Properties predicted by machine learning for known or invented materials

ML-DFT (r2SCAN) predicts that YPd6Ge4 (P-6m2, no. 187) has a reflectance (650 nm) of 51 %.
ML-DFT (r2SCAN) predicts that Rh6Zn5Sb (Immm) has a reflectance (650 nm) of 52 %.
ML-r2SCAN+rVV10 gives MgCrS4 (P2/m, no. 10) a reflectance (650 nm) of 22 %.
ML-DFT (r2SCAN) predicts that La4PdAl (P21/m) has a reflectance (650 nm) of 64 %.
ML-r2SCAN+rVV10 predicts that Te3O4 (R-3m, no. 166) has a reflectance (650 nm) of 40 %.
ML-DFT (r2SCAN) gives ScAlIn (Cmcm, no. 63) a reflectance (650 nm) of 58 %.
ML-DFT (r2SCAN) predicts that NbCr2Au (P4/mmm, no. 123) has a reflectance (650 nm) of 57 %.
ML-DFT (r2SCAN) gives Sc5Li4Hf (P4/mmm) a reflectance (650 nm) of 57 %.